Surrogate-model predictions

monoclinic HfO2 (P21/c), F_O substitution paired with Mo substituting for Hf by surrogate HSE06 → charge-conserving binding energy for F_O(+1) + Mo_Hf(+1) → F_O–Mo_Hf(+2) -0.28 eV
monoclinic ZrO2 (P21/c), complex of yttrium in place of one zirconium atom and a carbon interstitial by ML-HSE06 (remark: shallow levels aren't counted) → E(-2/-3) − E_VBM 3.86 eV
α-Al2O3 (R-3c), first-neighbour pair formed by a vacancy on the Al sublattice and the C_i defect by ML-HSE06 (remark: shallow levels aren't counted) → transition level for -1/-2 relative to the VBM 4.45 eV
β-Ga2O3 (C2/m), Cl occupying one O site as a nearest neighbour of interstitial C by ML-predicted HSE06 (remark: shallow levels aren't counted) → position of the +3/+2 level above the VBM 2.11 eV
wurtzite GaN, Mo at a Ga site beside In at a Ga site by surrogate HSE06 (remark: shallow levels aren't counted) → transition level above valence band (+3/+2) 0.79 eV
4H-SiC (P63mc), substitutional P on the C sublattice next to substitutional Sr on the C sublattice by estimated HSE06 (remark: shallow levels aren't counted) → energy of the +2/+1 transition above the valence band top 0.86 eV
Si (Fd-3m), Y substituting Si and migrating via a Si vacancy, q = -2, diamond-cubic by surrogate r2SCAN → diffusion barrier 2.41 eV
hafnon, HfSiO4, cobalt interstitial beside titanium at a hafnium site by ML-HSE06 (remark: shallow levels aren't counted) → charge transition level (0/-1) below the conduction band minimum 1.72 eV